Estimated by a model fitted to DFT

CuAu-type GaInAs2, P_Ga-C_Ga associate, chemically ordered alloy by estimated HSE (remark: shallow levels aren't counted) => E(+2/+3) - E_VBM 0.09 eV
rhombohedral AlLaO3 in R-3c, Ta_La-Ga_La associate by ML-HSE => complex binding energy for Ga_La× + Ta_La•• -> (Ga_La-Ta_La)•• (energy released on pairing) 0.43 eV
ZnS in F-43m, Ni migration by the vacancy mechanism, zinc-blende, on Zn's site, paired with a vacancy of Zn, charge -1 by ML-predicted r²SCAN => migration barrier 1.27 eV
zinc blende BN, Mn_i-Si_B associate by ML-estimated HSE (remark: shallow levels aren't counted) => E(+1/+2) - E_VBM 3.07 eV
wurtzite GaN, F_i-Zr_Ga associate by ML-HSE => complex binding energy for Zr_Ga• + F_i× -> (Zr_Ga-F_i)• (energy released on pairing) 0.6 eV
bixbyite In2O3 in Ia-3, Li_i-S_O associate by ML-HSE (remark: shallow levels aren't counted) => E(+1/+3) - E_VBM 1.26 eV
4H-SiC in P63mc, Au on C's site next to P on Si's site by ML-HSE => complex binding energy for E_F = E_v + E_g/2 (energy released on pairing) 1.56 eV
α-quartz SiO2 in P3221, Be_i-Se_O associate by ML-HSE (remark: shallow levels aren't counted) => E(0/+2) - E_VBM 4.77 eV
HfZrO4 in Pc, Be on Zr's site next to interstitial Cr, an ordered alloy by ML-predicted HSE => complex binding energy for n-type limit, E_F = E_c (energy released on pairing) 0.16 eV
wurtzite ZnO in P63mc, I on O's site next to Si on Zn's site by estimated HSE => complex binding energy for neutral pair from neutral constituents (energy released on pairing) -0.98 eV
cubic BAs in F-43m, Cr_i-Ti_B associate by estimated HSE => complex binding energy for neutral pair from neutral constituents (energy released on pairing) 0.67 eV
BeO in P63mc, Ga migration by the vacancy mechanism, wurtzite, on Be's site, paired with a vacancy of Be, charge -1 by ML-estimated r²SCAN => migration barrier 1.98 eV
diamond cubic Si, Pt_Si-Ge_Si associate by ML-estimated HSE => complex binding energy for neutral pair from neutral constituents (energy released on pairing) 0.1 eV
monoclinic HfO2, vacancy-assisted diffusion of substitutional S on O sites, -2 charge state by surrogate HSE => migration barrier 3.61 eV
β-Si3N4, vanadium interstitial migration, neutral by estimated r²SCAN => migration barrier 0.71 eV
rhombohedral TaLiO3, vanadium interstitial migration, +2 charge state by estimated HSE => migration barrier 2.11 eV
alpha-quartz GeO2 in P3121, Sr_Ge-Al_Ge associate by surrogate HSE (remark: shallow levels aren't counted) => E(0/+1) - E_VBM 1.31 eV
hafnon (HfSiO4), Zr_Si-F_O associate by estimated HSE (remark: shallow levels aren't counted) => E(-1/+1) - E_VBM 5.34 eV
β-Ga2O3, Be_i-Li_Ga associate by ML-predicted HSE => complex binding energy for neutral pair from neutral constituents (energy released on pairing) 8.09 eV
rutile TiO2 in P42/mnm, Se on O's site next to a vacancy of O by estimated HSE => complex binding energy for Se_O•••• + V_O•• -> (Se_O-V_O)•••••• (energy released on pairing) 0.23 eV
alpha-Ge, Ni_i-F_Ge associate by estimated HSE (remark: shallow levels aren't counted) => E(0/+1) - E_VBM 0.33 eV
zinc blende GaAs, Ti_Ga-C_As associate by estimated HSE => complex binding energy for E_F = E_v + E_g/2 (energy released on pairing) 0.37 eV
zircon (ZrSiO4), Sc_Si-La_Si associate by ML-HSE => complex binding energy for La_Si• + Sc_Si′ -> (La_Si-Sc_Si)× (energy released on pairing) 0.63 eV
zinc-blende AlAs in F-43m, S on As's site next to a vacancy of Al by ML-HSE => complex binding energy for n-type limit, E_F = E_c (energy released on pairing) 1.73 eV
tetragonal TiSrO3, I interstitial migration, -1 charge state by ML-estimated r²SCAN => migration barrier 1.57 eV
ZrO2 in P21/c, Ru migration by the interstitial mechanism, monoclinic, charge +2 by estimated r²SCAN => migration barrier 3.47 eV
theta-Al2O3 in C2/m, Mo_Al-Hf_Al associate by ML-estimated HSE (remark: shallow levels aren't counted) => E_CBM - E(+3/+4) 6.18 eV
hcp Co, vacancy-assisted diffusion of substitutional Si on Co sites by ML-predicted r²SCAN => migration barrier 0.8 eV
zinc blende ZnTe, Au interstitial migration, +1 charge state by ML-predicted r²SCAN => migration barrier 0.38 eV
zinc blende ZnSe, W interstitial migration, +2 charge state by estimated HSE => migration barrier 1.18 eV
cubic CaF2, Zn_Ca-Sr_Ca associate by ML-estimated HSE => complex binding energy for Sr_Ca× + Zn_Ca• -> (Sr_Ca-Zn_Ca)• (energy released on pairing) 0.32 eV
wurtzite AlN in P63mc, Y_Al-Ta_Al associate by ML-HSE => complex binding energy for Ta_Al•• + Y_Al× -> (Ta_Al-Y_Al)•• (energy released on pairing) 0.11 eV